Machine-learning estimates, not calculations

{"compound": "theta-aluminum(III) oxide", "system": "substitutional W impurity at the Al site paired with a substitutional C impurity at the Al site", "method": "surrogate DFT-HSE06", "remark": "shallow levels aren't counted", "transition level above valence band (-2/-3) [eV]": 6.3}